Formula & Functional & Unrelaxed W$_{sep}$ [J/m²] \\
\hline
In (101)/1L MoSSe (Se side down) & ML-r²SCAN+rVV10 & 0.4 \\
Ir (110)/1L PdS$_{2}$ & ML-r²SCAN+rVV10 & 2.7 \\